# Surrogate-model predictions for possibly hypothetical materials (not calculations)

Calculations on As2CaFe2H2O10 (space group P2_1/c, #14) with ML-r²SCAN+U and HSE06 yield a static dielectric constant of 11.

Calculations on O8S2V (space group P1, #1) with ML-r²SCAN+U and HSE06 yield a static dielectric constant of 9.

With ML-r²SCAN and HSE06, we obtain for GeHf2O6 (space group I4_1/a, #88) a static dielectric constant of 18.

With ML-r²SCAN+rVV10, we obtain for CrGeTe3 (space group P-31m) a static dielectric constant of 15.

Calculations on TiAlCdGa3O9 (space group P1) with ML-r²SCAN+U and HSE06 yield a static dielectric constant of 12.

With ML-r²SCANh, we obtain for BeCN2 (space group R-3m, #166) a static dielectric constant of 10.

With ML-DFT (r2SCAN), we obtain for Ag2HfMg2O13Se4 (space group P1, #1) a static dielectric constant of 10.

Calculations on beta-B4CaO7 with ML-DFT (r2SCAN) yield a static dielectric constant of 11.

With ML-r²SCAN+U and HSE06, we obtain for SrY2FeBi2SbO12 (space group P21/c) a static dielectric constant of 25.

With ML-r²SCAN+U and HSE06, we obtain for Li4Mn2O12P3 (space group P-1, #2) a static dielectric constant of 8.

With ML-r²SCAN and HSE06, we obtain for MgRuF6 (space group R-3) a static dielectric constant of 5.0.

Calculations on Ba2CaO6W (space group P2_1/c, #14) with ML-r²SCANh yield a static dielectric constant of 25.